1. CeCuS2 [P21/c], (10-2)-oriented surface: ML-DFT (r2SCAN) ionization potential 4.07 eV
2. Zn2PaCl6 [C2/m], (001) surface: ML-DFT (r2SCAN) ionization potential 4.60 eV
3. NaNbCl6 [P21/c], (010) surface: ML-r2SCAN+rVV10 ionization potential 7.96 eV
4. Pr2Ti3PtO11 [P-1], (001) surface: ML-DFT (r2SCAN) (remark: 4f levels left out) ionization potential 6.11 eV
5. SnMgAg2SeS3 [Pc], (010)-oriented surface: ML-DFT (r2SCAN) ionization potential 6.00 eV
6. Al2Be3F12 [R-3c], (11-23)-oriented surface: ML-DFT (r2SCAN) ionization potential 9.59 eV
7. LiBMo3S8 [P63mc], (10-10)-oriented surface: ML-r2SCAN+U ionization potential 5.11 eV
8. Ba2Ca(BO3)2 [R-3m], (0001) surface: ML-DFT (r2SCAN) ionization potential 3.66 eV